Approximate values from a learned model for real and hypothetical materials (not calculations).

We ran ML-r²SCAN on Y5Ir4Zn in P1, no. 1 and found that its crystal binding energy relative to isolated atoms is 5.88 eV atom⁻¹.